ML-r²SCAN with HSE06 band edges predicts that Pd(As) in Ba3(AsSe4)2 (R-3m) (in the growth limit that most favours this defect) (remark: further charges may be stable) has a defect formation energy with EF halfway between the VBM and CBM of 1.50 eV.
ML-r²SCAN+rVV10 with HSE06 band edges gives F on Se's site in Bi2SeS2 (R3m) (in the growth that favours it most) (remark: further charges may be stable) a defect formation energy with EF halfway between the VBM and CBM of 0.28 eV.
an ML model of the study of a defect (r²SCAN+rVV10, against HSE06's band edges) predicts that Co(i) in Ba2O3 (barium oxide) (R-3) (remark: further charges may be stable) has a mid-gap defect formation energy in the most favourable chemical-potential limit of 2.53 eV.
ML-r²SCAN with HSE06 band edges gives H(i) in CoPS (cobalt phosphosulphide) (P2_1) (in the growth limit that most favours this defect) (remark: further charges may be stable) a defect formation energy with EF halfway between the VBM and CBM of 1.72 eV.
ML-r²SCAN with HSE06 band edges gives Se(Te) in BaGeTeO6 (P312) (in the growth limit that most favours this defect) (remark: further charges may be stable) a defect formation energy with EF halfway between the VBM and CBM of 1.00 eV.
ML-r²SCAN with HSE06 band edges gives Zr(N) in Zr2N2Po (P4_2/nmc) (in the growth limit that most favours this defect) (remark: further charges may be stable) a defect formation energy with EF halfway between the VBM and CBM of 4.68 eV.
an ML model of the study of a defect (r²SCAN, against HSE06's band edges) predicts that interstitial Si in ZnZrO3 (R3c) (remark: further charges may be stable) has a mid-gap defect formation energy in the most favourable chemical-potential limit of 0.97 eV.
an ML model of the study of a defect (r²SCAN, against HSE06's band edges) gives Fe(Si) in ordered Mg0.5Zn0.5SiAs2 (I-4) (remark: further charges may be stable) a mid-gap defect formation energy in the most favourable chemical-potential limit of 1.34 eV.
an ML model of the study of a defect (r²SCAN, against HSE06's band edges) predicts that Ti on Ta's site in FeScTaO5 (P21/c) (remark: further charges may be stable) has a mid-gap defect formation energy in the most favourable chemical-potential limit of -0.30 eV.
ML-r²SCAN with HSE06 band edges gives V(Cu) in BaCu6Ge2S8 (Pbcm) (in the growth limit that most favours this defect) (remark: further charges may be stable) a defect formation energy with EF halfway between the VBM and CBM of -0.06 eV.
ML-r²SCAN+rVV10 with HSE06 band edges gives Se(i) in CsCrP2Se5S2 (C2) (in the growth limit that most favours this defect) (remark: further charges may be stable) a defect formation energy with EF halfway between the VBM and CBM of 0.87 eV.
ML-r²SCAN+rVV10 with HSE06 band edges predicts that H(i) in ordered Hg0.25Cd0.75Te (P-43m) (in the growth limit that most favours this defect) (remark: further charges may be stable) has a defect formation energy with EF halfway between the VBM and CBM of 1.60 eV.
ML-r²SCAN with HSE06 band edges gives Sr(i) in SrF2 (strontium difluoride) (Fm-3m) (in the growth limit that most favours this defect) (remark: further charges may be stable) a defect formation energy with EF halfway between the VBM and CBM of -1.97 eV.
ML-r²SCAN with HSE06 band edges gives Ge on As's site in ZnAs2 (P43212) (in the growth that favours it most) (remark: further charges may be stable) a defect formation energy with EF halfway between the VBM and CBM of 0.69 eV.
ML-r²SCAN with HSE06 band edges gives Fe(Ga) in GaP (gallium monophosphide) (F-43m) (in the growth limit that most favours this defect) (remark: further charges may be stable) a defect formation energy with EF halfway between the VBM and CBM of 1.27 eV.
an ML model of the study of a defect (r²SCAN, against HSE06's band edges) gives interstitial H in MgBeAl3BO8 (Pmn21) (remark: further charges may be stable) a mid-gap defect formation energy in the most favourable chemical-potential limit of 1.92 eV.